Estimated by a model fitted to DFT

With ML-predicted r²SCAN+rVV10, we obtain for P42/mnm IrO2(101) on Im-3m W(100) a work of interfacial separation of 5.34 J m-2.